Surrogate-model predictions

We ran ML-predicted r2SCAN+rVV10 on P-4m2 InGaSb2(100) [zincblende (110)] on P213 FeSi(110) and found that its separation work is 2.14 J m⁻².

We ran ML-predicted r2SCAN+rVV10 on TbZn (100) on top of ScGe (010) and found that its separation work is 2.2 J m⁻².

When RhSi (110) on top of Pt (110) is calculated with ML-predicted r2SCAN+rVV10, the separation work is 4.35 J m⁻².

We ran ML-predicted r2SCAN+rVV10 on R-3c LaCuO3(11-20) on R-3c Ga2O3(01-12) (remark: this method failed a lab check: work of separation) and found that its separation work is 1.2 J m⁻².

We ran ML-predicted r2SCAN+rVV10 on ZrTe (10-11) on top of MgB2 (10-11) and found that its separation work is 2.08 J m⁻².

We ran ML-predicted r2SCAN+rVV10 on Fm-3m Au(110) on P-6m2 InSe(0001) (remark: this method failed a lab check: work of separation) and found that its separation work is 0.64 J m⁻².

When YCrO3 (110) on top of YAlO3 (110) is calculated with ML-predicted r2SCAN+rVV10, the separation work is 4.52 J m⁻².

When BaAgSb (10-12) on top of ZnSiN2 (100) is calculated with ML-predicted r2SCAN+rVV10, the separation work is 1.41 J m⁻².

When Pnnm InS(010) on Cmc21 Cs2S3(110) is calculated with ML-predicted r2SCAN+rVV10, the separation work is 0.32 J m⁻².

We ran ML-predicted r2SCAN+rVV10 on Ti5Al2C3 (0001) on top of Ru2Si (001) and found that its separation work is 4.98 J m⁻².

We ran ML-predicted r2SCAN+rVV10 on BaSnO3 (110) on top of TiPtGe (100) and found that its separation work is 2.53 J m⁻².

We ran ML-predicted r2SCAN+rVV10 on Rb2CaH4 (001) on top of BaSnF6 (10-10) and found that its separation work is 0.26 J m⁻².

When MoB (001) on top of Bi2GeTe4 (0001) is calculated with ML-predicted r2SCAN+rVV10 (remark: this method failed a lab check: work of separation), the separation work is 0.83 J m⁻².

When I4/mmm MoSi2(001) on P63/mmc NiAs(10-10) is calculated with ML-predicted r2SCAN+rVV10, the separation work is 1.94 J m⁻².

When Bi2SiO5 (110) on top of LiBr (100) is calculated with ML-predicted r2SCAN+rVV10, the separation work is 0.3 J m⁻².

When VRh3 (110) on top of TaC (100) is calculated with ML-predicted r2SCAN+rVV10, the separation work is 3.35 J m⁻².